ML-r²SCAN+U gives Be3Mn4Sn3O12Se (P-43n, cubic) a largest local spin moment inside an integration sphere of 4.12 μB.
ML-r²SCAN predicts that UIrB4 (Pbam) has a largest local spin moment inside an integration sphere of 1.68 μB.
ML-r²SCAN predicts that Ca2Al2Ni6Ge6Rh (P-4m2) has a largest local spin moment inside an integration sphere of 0.36 μB.
ML-r²SCAN predicts that Mg2Fe3As2 (P2_1/c, monoclinic) has a largest local spin moment inside an integration sphere of 2.82 μB.